Predictions of a model fitted to DFT for known or invented materials (not simulated directly)

According to ML-DFT-HSE06, K3AsO4 [I-42m] has an estimated band gap of 5.18 eV.

According to ML-DFT-HSE06, GeVAsO6 [P-31c] has an estimated band gap of 2.44 eV.